A fitted model's guesses (not simulated directly):

ML-r2SCAN+rVV10 run on BeO(10-10) on a LiZnN(110) substrate (remark: this method failed a lab check) finished: interfacial work of separation = 1.4 J/m²
ML-hybrid DFT (HSE06) run on IrPS (P213), F-for-S substitution (remark: further charges may be stable) finished: transition level ε(0/-) measured from the VBM = 2.4 eV
ML-DFT (r2SCAN) run on CoSr on top of a-HfSiO4 (remark: a learned potential made the glass; this method failed a lab check) finished: eWF = 3.6 eV
ML-HSE06+SOC run on Si0.3125Ge0.6875/Al0.0625Ga0.9375As on Ge(110) (remark: this method failed a lab check) finished: valence band offset Ev(Si0.3125Ge0.6875) − Ev(Al0.0625Ga0.9375As) = 0.4 eV